compound & space group & system & functional & remark & result \\
\hline
C$_{12}$H$_6$N$_{18}$ORb$_2$ (100) & C2 & from the bulk band edges & ML-HSE & - & VBM depth below vacuum 6.73 eV \\
Al$_{38}$VN$_{39}$ & Cm & - & ML-r2SCAN+rVV10 & - & predicted bandgap energy 1.43 eV \\
amorphous Ag36Si14Te50 & - & - & ML-r2SCAN+rVV10 & a learned potential made the glass & modulus of elasticity 33.0 GPa \\
HfSc$_4$O$_8$ (101) & Cmmm & - & ML-r2SCAN+U+rVV10 & - & surface formation energy 1.24 J/m^2 \\
Hf$_4$Ni$_2$Al$_5$ & P2/m & - & ML-r²SCAN & - & plasma frequency 3.33 eV \\
LiGa$_4$S$_5$ (310) & I4/m & - & ML-r²SCAN & - & surface formation energy 0.19 J/m^2 \\
ScIrO3 & Pn-3 & - & ML-r2SCAN+rVV10 & - & predicted bandgap energy 1.85 eV \\
AgIn$_3$Sb$_2$Te$_2$ & P$\bar{4}$m2 & H$_{i}$ & an ML model of the study of a defect (r2SCAN+rVV10, against HSE06's band edges) & further charges may be stable & defect formation energy for a midgap Fermi level, minimized over the allowed atomic chemical potentials 1.52 eV \\